Sr$_{4}$CuCdW$_{2}$O$_{12}$ (P4/m) by ML-r²SCAN → electron density of states mass 3.7 m_e
C$_{10}$Na$_{6}$I$_{4}$O$_{4}$S$_{2}$ (P2$_{1}$/c) by ML-r2SCAN+rVV10 → electron density of states mass 4.5 m_e
Mg2ScCr3S8 (R-3m) by ML-r²SCAN → electron density of states mass 2.19 m_e
RaAg2SnS4 (I-42m) by ML-r²SCAN → electron density of states mass 0.247 m_e
Cs2Li3F5 (C2/m) by ML-r²SCAN → electron density of states mass 0.56 m_e
Rb$_{5}$Ti$_{2}$F$_{12}$ (P1) by ML-r2SCAN+U → electron density of states mass 19.4 m_e
TlCl$_{2}$ (I4$_{1}$/a) by ML-r2SCAN+rVV10 → electron density of states mass 2.53 m_e
C$_{4}$H$_{2}$O$_{3}$ (P2$_{1}$2$_{1}$2$_{1}$) by ML-r2SCAN+rVV10 → electron density of states mass 9.7 m_e
Th$_{2}$Ti$_{9}$GeO$_{24}$ (P2/m) by ML-r²SCAN → electron density of states mass 5.0 m_e
FrH$_{4}$F$_{5}$ (I4$_{1}$/a) by ML-r²SCAN → electron density of states mass 0.52 m_e
Mg3BiAs2P (C2/m) by ML-r2SCAN+rVV10 → electron density of states mass 0.52 m_e
Ba$_{24}$Mn$_{7}$GeO$_{40}$ (I-4m2) by ML-r2SCAN+U → electron density of states mass 6.4 m_e
CuHgH$_{4}$IBrN$_{2}$ (P-1) by ML-r2SCAN+rVV10 → electron density of states mass 6.9 m_e
BaAl$_{2}$SiO$_{4}$(OH)$_{4}$ (I4$_{1}$/a) by ML-r²SCAN → electron density of states mass 0.45 m_e
Mn2Br3F (C2/m) by ML-r2SCAN+U+rVV10 → electron density of states mass 2.57 m_e
C$_{13}$H$_{10}$BF$_{2}$Sb$_{3}$ (Cc) by ML-r2SCAN+rVV10 → electron density of states mass 3.2 m_e